Machine-learning estimates for known or invented materials (not first-principles results):

CaB2C4 (Ama2) | ML-r2SCAN | modulus of rigidity (G) 94 GPa
NaLu(SeO4)2 (C2/m) | ML-r2SCAN | modulus of rigidity (G) 23.6 GPa
Sr3Y2P4 (C2/m) | ML-r²SCAN+rVV10 | modulus of rigidity (G) 23.9 GPa
V4Mn (C2/m) | ML-r2SCAN | modulus of rigidity (G) 55 GPa
La3CoGe3 (C2/m) | ML-r2SCAN | modulus of rigidity (G) 36.2 GPa
Zr12Ni3Pd2Rh (Cmmm) | ML-r2SCAN | modulus of rigidity (G) 39.5 GPa
GaRhTe3 (P-31m) | ML-r²SCAN+rVV10 | modulus of rigidity (G) 18.2 GPa
Co6NiCuB4 (Pm) | ML-r2SCAN | modulus of rigidity (G) 125 GPa
Ni8Be3GaGe4 (R3) | ML-r2SCAN | modulus of rigidity (G) 73 GPa
Sc6Ir7Al16 (Fm-3m) | ML-r2SCAN | modulus of rigidity (G) 79 GPa
La4Ga4Si3Ge3 (C2/m) | ML-r2SCAN | modulus of rigidity (G) 40.5 GPa
La5Tb5B2Sb4Te2 (Cmmm) | ML-r²SCAN+rVV10 | modulus of rigidity (G) 38.0 GPa
Ti4Zn2In5 (P2/m) | ML-r2SCAN | modulus of rigidity (G) 60 GPa
AgBrF (C2/c) | ML-r2SCAN | modulus of rigidity (G) 8.4 GPa
Sc2Ga4AlSi (Amm2) | ML-r2SCAN | modulus of rigidity (G) 57 GPa
La3MgAlSe7 (P63) | ML-r²SCAN+rVV10 | modulus of rigidity (G) 27.7 GPa